Estimates, from a fitted model

# ML-estimated band gap energy [electronvolts]; ML-estimated atomic volume [Å³/atom]
Al0.084Sn0.036Ga0.38In0.5P = 1.9 23.0
CdSm<sub>2</sub>S<sub>4</sub> (space group I-43d) = 2.4 25.2
ErLuO<sub>3</sub> = 5.9 13.67
Cu<sub>0.8105</sub>Na<sub>0.0705</sub>Ga<sub>5.544</sub>Se<sub>7.575</sub> = 1.9 24.0
EuKTeSe<sub>4</sub> = 1.2 29.6
Hg<sub>3</sub>TiBa<sub>4</sub>Ge<sub>3</sub>As<sub>10</sub> = 0.54 26.7
Si<sub>0.75</sub>Ni<sub>2</sub>Ge<sub>0.25</sub>O<sub>4</sub> = 4.3 9.72
Cs<sub>2</sub>AgBiBr<sub>2.66</sub>I<sub>3.34</sub> (space group Fm-3m) = 2.0 40.0